TiV4O5 (space group I4/m) | ML-r²SCAN+U+rVV10 | ΔE$_{f}$ -2.3 eV/atom
NaCdZn2F7 (space group Imma) | ML-r2SCAN | ΔE$_{f}$ -2.6 eV/atom